Machine-learning estimates, not calculations

{"formula": "chromium (110)/KYS2 (0001) interface", "xc": "surrogate r²SCAN+rVV10", "remark": "this method failed a lab check: work of separation", "work of separation [J/m²]": 0.33}
{"formula": "nickel (100)/zinc gallium selenide (001) interface", "xc": "surrogate r²SCAN+rVV10", "remark": "this method failed a lab check: work of separation", "work of separation [J/m²]": 2.26}
{"formula": "silicon (111)/MgMoN2 (0001) interface", "xc": "surrogate r²SCAN+rVV10", "work of separation [J/m²]": 2.13}
{"formula": "nickel(II) sulfide (02-21)/SrMg2N2 (10-11) interface", "xc": "surrogate r²SCAN+rVV10", "remark": "this method failed a lab check: work of separation", "work of separation [J/m²]": 1.09}
{"formula": "P63/mmc V2AlC(10-10) on P63/mmc Zr(0001)", "xc": "surrogate r²SCAN+rVV10", "work of separation [J/m²]": 2.98}
{"formula": "Fm-3m VN(100) on Pm-3m KMnF3(100)", "xc": "surrogate r²SCAN+rVV10", "remark": "this method failed a lab check: work of separation", "work of separation [J/m²]": 1.92}
{"formula": "cobalt monosilicide (111)/AlB2-type yttrium disilicide (10-11) interface", "xc": "surrogate r²SCAN+rVV10", "work of separation [J/m²]": 3.24}
{"formula": "niobium tetratelluride (100)/holmium monotelluride (100) interface", "xc": "surrogate r²SCAN+rVV10", "work of separation [J/m²]": 0.82}
{"formula": "P-6m2 WC(10-10) on Pm-3m SrMg(100)", "xc": "surrogate r²SCAN+rVV10", "work of separation [J/m²]": 2.81}
{"formula": "Fd-3m YPt2(100) on Cmce Bi2TeO6(010)", "xc": "surrogate r²SCAN+rVV10", "remark": "this method failed a lab check: work of separation", "work of separation [J/m²]": 3.43}
{"formula": "Bi(0001) on NiSi2(111) (fluorite structure)", "xc": "surrogate r²SCAN+rVV10", "remark": "this method has passed no lab check, and failed one on pairs that react", "work of separation [J/m²]": 0.64}
{"formula": "zirconium silicon sulfide (001)/Cu6Sn5 (001) interface", "xc": "surrogate r²SCAN+rVV10", "work of separation [J/m²]": 0.88}
{"formula": "barium hydride iodide (001)/yttrium oxyorthogermanate (10-1) interface", "xc": "surrogate r²SCAN+rVV10", "work of separation [J/m²]": 0.44}
{"formula": "titanium (0001) in contact with ruthenium diboride-structured osmium diboride (210)", "xc": "surrogate r²SCAN+rVV10", "remark": "this method has passed no lab check, and failed one on pairs that react", "work of separation [J/m²]": 5.1}
{"formula": "rhenium (0001) in contact with Al-ended 211 MAX-structured vanadium aluminum carbide (0001)", "xc": "surrogate r²SCAN+rVV10", "remark": "this method has passed no lab check, and failed one on pairs that react", "work of separation [J/m²]": 4.32}
{"formula": "tantalum nitride (11-20) (P-62m)/MnPd (001) interface", "xc": "surrogate r²SCAN+rVV10", "work of separation [J/m²]": 3.31}
{"formula": "Zr2Se (010)/calcium magnesium nitride (0001) interface", "xc": "surrogate r²SCAN+rVV10", "remark": "this method failed a lab check: work of separation", "work of separation [J/m²]": 1.74}
{"formula": "ZrMo2 (110)/YZn (100) interface", "xc": "surrogate r²SCAN+rVV10", "work of separation [J/m²]": 3.5}
{"formula": "sodium chloride (100)/VFeSb (100) interface", "xc": "surrogate r²SCAN+rVV10", "work of separation [J/m²]": 0.71}
{"formula": "ditungsten carbide (010)/SrZn2P2 (0001) interface", "xc": "surrogate r²SCAN+rVV10", "remark": "this method failed a lab check: work of separation", "work of separation [J/m²]": 2.63}
{"formula": "I-42d CuInTe2(001) on F-43m AlP(100)", "xc": "surrogate r²SCAN+rVV10", "work of separation [J/m²]": 1.72}
{"formula": "LaRh2 (111)/manganese aluminum (001) interface", "xc": "surrogate r²SCAN+rVV10", "work of separation [J/m²]": 3.04}
{"formula": "niobium diantimonide (20-1)/dysprosium oxide (110) interface", "xc": "surrogate r²SCAN+rVV10", "remark": "this method failed a lab check: work of separation", "work of separation [J/m²]": 0.71}
{"formula": "silver indium selenide (101)/GST124 (0001) interface", "xc": "surrogate r²SCAN+rVV10", "work of separation [J/m²]": 0.27}